Machine-learning estimates, not calculations

We ran surrogate DFT-HSE06 on a pair made of a cadmium-on-silicon substitution and a carbon-on-oxygen substitution (CdSi–CO) in zircon-type HfSiO4 (remark: shallow levels aren't counted) and found that its triple donor level (+3/+2) above E_v is 1.99 eV.
We ran ML-DFT-HSE06 on Cu on In's site next to Mo on In's site in zinc-blende InP (F-43m) (remark: shallow levels aren't counted) and found that its acceptor level (0/-1) above E_v is 1 eV.
We ran ML-DFT-HSE06 on interstitial Cu next to interstitial F in monoclinic HfO2 (P21/c) (remark: shallow levels aren't counted) and found that its transition level (0/-2) above E_v is 5.06 eV.
When a pair made of a zirconium vacancy defect and an indium-on-hafnium substitution (VZr–InHf) in HfZrO4 (Pc, No. 7) (ordered alloy) is calculated with ML-estimated DFT-HSE06 (remark: shallow levels aren't counted), the transition level (-3/-5) above E_v is 2.18 eV.
When Se on N's site next to Ta on Si's site in beta-Si3N4 (P63/m) is calculated with surrogate DFT-HSE06 (remark: shallow levels aren't counted), the donor level (+1/0) above E_v is 3.45 eV.
We ran surrogate DFT-HSE06 on a pair made of a vanadium-on-carbon substitution and a vanadium-on-carbon substitution in 4H-SiC (P6_3mc, No. 186) (remark: shallow levels aren't counted) and found that its acceptor level (0/-1) above E_v is 2.7 eV.
We ran ML-predicted DFT-HSE06 on a pair made of a nitrogen interstitial and a single vacancy (N(i)–Vac(Ge)) in Ge-I (remark: shallow levels aren't counted) and found that its donor level (+1/0) above E_v is 0.04 eV.
When Ga on As's site next to P on Ga's site in zinc-blende GaAs (F-43m) is calculated with estimated DFT-HSE06 (remark: shallow levels aren't counted), the transition level (0/-2) above E_v is 1.32 eV.
We ran ML-DFT-HSE06 on a pair made of a tantalum-on-calcium substitution and a silicon-on-calcium substitution (TaCa–SiCa) in CaF2 (Fm-3m, No. 225) (remark: shallow levels aren't counted) and found that its acceptor level (0/-1) above E_v is 7.91 eV.
We ran ML-DFT-HSE06 on a pair made of interstitial aluminum and a sulfur-on-nitrogen substitution (Al(i)–S(N)) in w-AlN (remark: shallow levels aren't counted) and found that its transition level (+4/+2) above E_v is 2.94 eV.
When a pair made of interstitial oxygen and a scandium-on-magnesium substitution (O(i)–Sc(Mg)) in MgO (Fm-3m, No. 225) is calculated with estimated DFT-HSE06 (remark: shallow levels aren't counted), the double donor level (+2/+1) above E_v is 0.13 eV.
We ran ML-DFT-HSE06 on a pair made of an yttrium-on-boron substitution and an antimony-on-boron substitution (YB–SbB) in cubic BAs (remark: shallow levels aren't counted) and found that its donor level (+1/0) above E_v is 1.36 eV.